compound	space group	case	theory	remark	result
LiH<sub>7</sub>C<sub>12</sub>BrN<sub>2</sub>F	C2	-	ML-hybrid DFT (HSE06)	-	electronic permittivity 2.96
Eu<sub>4</sub>MnTi<sub>3</sub>O<sub>12</sub>	Im-3m	-	ML-hybrid DFT (HSE06)	-	estimated band gap 0.00 eV
amorphous Sb25Ge18S52Se5	-	-	ML-r2SCAN+rVV10	a learned potential made the glass	formation energy -0.20 eV/atom
KCl (110) with an Al (001) overlayer	-	-	ML-r2SCAN+rVV10 with HSE06 band edges	-	electron barrier 2.64 eV
amorphous (Al<sub>2</sub>O<sub>3</sub>)<sub>0.333</sub>(SiO<sub>2</sub>)<sub>0.56</sub>(MgO)<sub>0.107</sub>	-	-	ML-DFT (r2SCAN)	a learned potential made the glass	estimated gap with tail states 4.39 eV
TiO2	Pca21	Ga on Ti's site, in the growth that favours it most	ML-r2SCAN with HSE06 band edges	further charges may be stable	formation energy with Fermi level in mid gap 0.59 eV
YGaO<sub>3</sub>	P2/c	-	ML-DFT (r2SCAN)	-	static permittivity 12.1
ScAl<sub>3</sub>N<sub>4</sub>	Amm2	magnesium-for-scandium substitution (MgSc)	an ML model of the study of a defect (r2SCAN, against HSE06's band edges, with one trapped carrier's self-interaction removed)	further charges may be stable	defect's formation energy in mid-gap, under the growth that favours it -0.37 eV